Neural-network predictions for known or invented materials (not calculations).

ML-DD-RSH-CAM run on K2CdThS4 [P2/m, No. 10], Ta-for-Th substitution (remark: further charges may be stable) finished: charge-state transition level (0/+1) referenced to the VBM = 2.23 eV
ML-r²SCAN with HSE06 band edges run on K9Sm2Al5S9O6 [I-4, No. 82], Si-for-Al substitution (remark: further charges may be stable; 4f levels left out) finished: charge-state transition level (0/+1) referenced to the VBM = 3.71 eV
ML-r²SCAN with HSE06 band edges run on MgNb2O6 [Pbcn], C on Mg's site (remark: further charges may be stable) finished: charge-state transition level (0/+1) referenced to the VBM = 3.92 eV
ML-HSE06 run on silver ditungstate (Ag2W2O7) [P-1, No. 2], Cl-for-O substitution (remark: further charges may be stable) finished: charge-state transition level (0/+1) referenced to the VBM = 2.09 eV
ML-r²SCAN+rVV10 with HSE06 band edges run on Cd4Te3Se [R3m, No. 160], Se-on-Cd antisite (remark: further charges may be stable) finished: charge-state transition level (0/+1) referenced to the VBM = 0.12 eV
ML-HSE06 run on zirconium nickel tin (ZrNiSn) [F-43m, No. 216], interstitial H atom (remark: further charges may be stable) finished: charge-state transition level (0/+1) referenced to the VBM = 0.49 eV
ML-HSE06 run on Cu4SnP8 [I41/a, No. 88], O-for-P substitution (remark: further charges may be stable) finished: charge-state transition level (0/+1) referenced to the VBM = 0.89 eV
ML-r²SCAN with HSE06 band edges run on ScAlN2 [Pmc21, No. 26], Nd-for-Sc substitution (remark: further charges may be stable; 4f levels left out) finished: charge-state transition level (0/+1) referenced to the VBM = 0.30 eV
ML-HSE06 run on Er2MnSe4 [Fd-3m, No. 227], Mn self-interstitial (remark: further charges may be stable; 4f levels left out) finished: charge-state transition level (0/+1) referenced to the VBM = 1.96 eV
ML-HSE06 run on Mg4CdS5 [I-4m2, No. 119], S self-interstitial (remark: further charges may be stable) finished: charge-state transition level (0/+1) referenced to the VBM = 0.62 eV
ML-HSE06 run on KErO2 [R-3m], C on O's site (remark: further charges may be stable; 4f levels left out) finished: charge-state transition level (0/+1) referenced to the VBM = 2.52 eV
ML-HSE06 run on calcium gallate (CaGa2O4) [Fd-3m, No. 227], O self-interstitial (remark: further charges may be stable) finished: charge-state transition level (0/+1) referenced to the VBM = 1.05 eV